{"compound": "Ca2LaNbO6", "space_group": "R3", "system": "neutral O vacancy, O-rich", "method": "ML-r²SCAN", "energy of formation [eV]": 6.7}